A fitted model's guesses for known or invented materials (not simulated directly):

Ca(111) on MgAl2O4(001) (spinel structure) by ML-r²SCAN+rVV10 (remark: this method failed a lab check) -> work of separation 0.7 J/m²
Si8H18BrLiN2O4 in Fdd2 by ML-HSE06 -> predicted band gap 6.3 eV